Throughout this document, values are a machine-learned model's estimates of what the named functional would produce, not calculations or measurements. Some random noise has been added.

In this work, the best-site segregation energy (interface minus semiconductor interior) for Be at a site normally held by Si at the interface of Hf on SiGe(001) (remark: an idealized interface) at the surrogate r2SCAN level is about -1.4 eV.
Next is interstitial N at the plane of contact between Pd2Ge and Si(111) (remark: an idealized interface), where surrogate r2SCAN puts the segregation energy (minimum dopant energy over interface sites minus its energy within the semiconductor) at about -1.2 eV.
In the case of one Nb atom in an interstitial position sitting between the Sb (arsenic type) film and the Si(001) surface (remark: an idealized interface), the segregation energy (minimum dopant energy over interface sites minus its energy within the semiconductor) from surrogate r2SCAN is -0.8 eV.
The relaxed adhesion energy (work per area to split the interface, minimized over which surface keeps the impurity) for Mo(110) on V-terminated cubic perovskite-type SrVO3(001) with a sheet density of 1.0e15 B atoms per cm² where the two meet (remark: not checked against measurements), according to surrogate r2SCAN, is 1.52 J m-2.
Note that the surrogate HSE06 binding energy of the complex (neutral pair from neutral constituents, energy released on pairing) for the complex formed by the cobalt interstitial and substitutional beryllium on the gallium site in zinc-blende gallium(III) phosphide (F4̄3m) is about 1.7 eV.
For a system consisting of the P–Ni complex (P_Ge–Ni_i) in zinc blende Si0.5Ge0.5 (atomically ordered alloy), the surrogate HSE06 binding energy (> 0 is attractive) for neutral defects is 1.0 eV.
Checked the surrogate HSE06 binding energy (positive if they attract) (between neutral defects) for a pair made of a nitrogen-for-germanium substitution and the lithium interstitial (N_Ge–Li_i) in zinc-blende Si0.5Ge0.5 (F-43m, long-range-ordered alloy) and got about 0.8 eV.
The surrogate HSE06 capture energy (drop in energy on adding one neutral interstitial to the neutral cluster) for an interstitial Nb atom added to a single PV defect in Si-I is 3.2 eV.
